Os4 Si12 Y3 (Cmce), (130) slab; an ML model of the study of adsorption in HSE06 (starting from r2SCAN's structures); HSE06 adsorption energy of OH: -1.52 eV
3C-Ag (110) deposited on chalcopyrite MgGeP2 (001); ML-r2SCAN+rVV10 with HSE06 band edges (remark: this method failed a lab check); φBn: 1.28 eV
Hf6 Ni2 S1 (C2/m), neutral vacancy on the Hf sublattice, Hf-rich; ML-r²SCAN; E_f: 2.78 eV
La2 O9 W2 (C2/m); ML-r²SCAN; predicted band gap Eg: 3.30 eV
a-Sb46Se11S43 (at.%); ML-r2SCAN+rVV10 (remark: a learned potential made the glass); Young's modulus E: 20.3 GPa
Cl5 I3 Rb2 Sn1 (P-1), (010) slab, from the bulk band edges; ML-r2SCAN+rVV10; ionization potential: 6.15 eV
Ba1 Ce1 N2 (R-3m), interstitial Ba; ML-r2SCAN with HSE06 band edges (remark: further charges may be stable); ε(+/0) − Ev: 1.44 eV
Ag1 F6 Sn2 Tl1 (P2_1); ML-r2SCAN+rVV10; effective mass of electrons: 1.12 m0